Crystal; Space group; Functional; Estimated onset above band gap [eV]
KCsCl₃; R3, no. 146; ML-r2SCAN+rVV10 shifted to the HSE06 gap; 0.017
Cs₂TlIrBr₆; R3̄c, no. 167; ML-r2SCAN+rVV10 shifted to the HSE06 gap; 0.215
Na₃Al₂Co₃GeSe₁₀; C2/m, no. 12; ML-r2SCAN shifted to the HSE06 gap; 0.259
BaAl₂SiO₆; C2/c, no. 15; ML-r2SCAN shifted to the HSE06 gap; 0.751